These calculated values have been blurred a little, so none is exact

compound; case; functional; result
monoclinic Ga₂O₃; nitrogen–indium complex (NO–InGa); approximate HSE06; binding energy of the complex (positive if bound) for In_Ga[0] + N_O[1+] → (In_Ga-N_O)[1+] -0.51 eV
Si; platinum–bismuth complex (PtSi–BiSi); approximate HSE06; binding energy of the complex (positive if bound) for p-type limit, EF = Ev -0.54 eV